## TiO(CO3) (Pnma)
ML-r2SCAN+rVV10 results
remark: without LO-TO splitting
highest zone-center phonon frequency: 1698 cm-1

## VMgO3 (Cmcm)
ML-r2SCAN+U results
remark: without LO-TO splitting
highest zone-center phonon frequency: 1011 cm-1

## Ta2Ni3O8 (Cmce)
ML-r2SCAN+U results
remark: without LO-TO splitting
highest zone-center phonon frequency: 875 cm-1

## C9H8N2S5 (P-1)
ML-DFT (r2SCAN) results
remark: without LO-TO splitting
highest zone-center phonon frequency: 3142 cm-1

## K2Na5Tc2Ag3O12 (P-3m1)
ML-DFT (r2SCAN) results
remark: without LO-TO splitting
highest zone-center phonon frequency: 799 cm-1

## Ga4SnZnS8 (C2)
ML-r2SCAN+rVV10 results
remark: without LO-TO splitting
highest zone-center phonon frequency: 387 cm-1

## CaMg2Zn3O6 (P63/mmc)
ML-PBE0 results
remark: without LO-TO splitting
highest zone-center phonon frequency: 655 cm-1

## Cu2Al10Ge2As2Se21 (C2)
ML-DFT (r2SCAN) results
remark: without LO-TO splitting
highest zone-center phonon frequency: 406 cm-1

## AuInTa8Ba6O24 (Im-3m)
ML-DFT (r2SCAN) results
remark: without LO-TO splitting
highest zone-center phonon frequency: 789 cm-1

## YBiO3 (C2/c)
ML-hybrid DFT (HSE06) results
remark: without LO-TO splitting
highest zone-center phonon frequency: 651 cm-1

## Li2MgMnSc2O6 (Cc)
ML-r2SCAN+U results
remark: without LO-TO splitting
highest zone-center phonon frequency: 633 cm-1

## CoTe6O13 (P-1)
ML-r2SCAN+U results
remark: without LO-TO splitting
highest zone-center phonon frequency: 786 cm-1

## V2Nb (Fddd)
ML-DFT (r2SCAN) results
remark: without LO-TO splitting
highest zone-center phonon frequency: 316 cm-1

## Te2S (Cm)
ML-r2SCAN+rVV10 results
remark: without LO-TO splitting
highest zone-center phonon frequency: 286 cm-1

## SrSnS2 (Pmc21)
ML-DFT (r2SCAN) results
remark: without LO-TO splitting
highest zone-center phonon frequency: 306 cm-1

## Ga2Hg3Ag2Po2Cl6 (P-1)
ML-HSEsol results
remark: without LO-TO splitting
highest zone-center phonon frequency: 341 cm-1

## Eu3IrO7 (Amm2)
ML-DFT (r2SCAN) results
remark: without LO-TO splitting
highest zone-center phonon frequency: 708 cm-1

## YSb3Se6 (Pm)
ML-hybrid DFT (HSE06) results
remark: without LO-TO splitting
highest zone-center phonon frequency: 232 cm-1

## iron(III) arsenate (I41md)
ML-r2SCAN+U results
remark: without LO-TO splitting
highest zone-center phonon frequency: 823 cm-1

## Ra3P4 (Fdd2)
ML-r2SCAN+rVV10 results
remark: without LO-TO splitting
highest zone-center phonon frequency: 404 cm-1

## Sn3O (R3)
ML-DFT (r2SCAN) results
remark: without LO-TO splitting
highest zone-center phonon frequency: 406 cm-1

## Sc5Sb4Se (I4/m)
ML-r2SCAN+rVV10 results
remark: without LO-TO splitting
highest zone-center phonon frequency: 243 cm-1

## yttrium orthoarsenate (I41/a)
ML-hybrid DFT (HSE06) results
remark: without LO-TO splitting
highest zone-center phonon frequency: 841 cm-1

## GeNbO4 (Cc)
ML-DFT (r2SCAN) results
remark: without LO-TO splitting
highest zone-center phonon frequency: 891 cm-1